# ML estimates

With ML-r2SCAN+rVV10, we obtain for the trigonal BeF₂ (10-10)/rhombohedral IrF₃ (10-11) interface an interface dipole (ID) of -0.2 eV.

Calculations on V3Sb on AlGaSb2(110) with ML-r2SCAN with HSE06 band edges (remark: this method failed a lab check) yield a Schottky barrier height for holes of 0.4 eV.

With ML-DFT-r2SCAN, we obtain for Ga₃Al₁₁ (space group Immm) an absorptive part of the interband relative permittivity at 1.5 eV of 51.

Calculations on CaGe₂O₅ (space group Pmmn) with ML-DFT-r2SCAN yield a vib. free energy (298 K) of 54 meV per atom.

Calculations on MoPt₃ (space group I4/mmm) with ML-DFT-r2SCAN yield an unsigned degree of spin polarisation at EF of 5 %.

With ML-DFT-r2SCAN, we obtain for Pd₃Pt₃Ga₂ (space group Pmmm) an E_coh of 4.9 eV per atom.

With ML-DFT-r2SCAN, we obtain for Ag₃PdF₇ (space group Cm) an electron effective mass for density of states calculations of 3 m_e.

With ML-r2SCAN shifted to the HSE06 gap, we obtain for Ca₃As₂O₈ (space group R-3m) an estimated absorption onset energy minus bandgap of 0.26 eV.

With ML-r2SCAN+rVV10, we obtain for FrLiCdS₂ (space group I-4m2) an ab-plane hole mass of 1.6 m_e.

Calculations on ordered Rb₀.₅K₀.₅CsTe (space group P-3m1) with ML-r2SCAN+rVV10 yield a mh* (DOS) of 4 m_e.

With ML-r2SCAN+SOC, we obtain for Rb₂UTiO₆ (space group R3) a r²SCAN bandgap including SOC of 2.0 eV.

With ML-DFT-r2SCAN, we obtain for Lu3NO2 (space group Immm) an unscreened free-electron (Drude) plasma energy of 6.1 eV.